| formula | space group | method | result |
|---|---|---|---|
| triclinic K<sub>3</sub>SnPO<sub>7</sub> | P-1, No. 2 | ML-r2SCAN+rVV10 shifted to the HSE06 gap | Abbe number 55.5 |
| orthorhombic TiRuNiFe | Pmmm, No. 47 | ML-r2SCAN | Poisson ratio 0.334 |